Machine-learning estimates for known or invented materials (not first-principles results):

ML-DFT (r2SCAN) predicts that Mn₃P₂Ru₂W (space group P4/mmm) has a formation energy of -0.35 eV per atom.